Within ML-r2SCAN, a neutral V vacancy in V3Cu2P2W3 (P3m1) (V-rich) is found to have a defect formation enthalpy ΔH_f of 1.9 eV.
A neutral vacancy on the oxygen sublattice in Ag4Mn2Si3O10 (C2/c) (μ_O at the O-rich limit) was studied in ML-r2SCAN+U, where its defect formation enthalpy ΔH_f equals 4.1 eV.
Within ML-r2SCAN, a neutral vacancy on the tellurium sublattice in Be2TeO5 (C2/c) (μ_Te at the Te-rich limit) is found to have a defect formation enthalpy ΔH_f of 10.3 eV.
A neutral vacancy on the oxygen sublattice in RbCa3Zr4O12 (Im-3m) (μ_O at the O-rich limit) was studied in ML-r2SCAN, where its defect formation enthalpy ΔH_f equals -0.1 eV.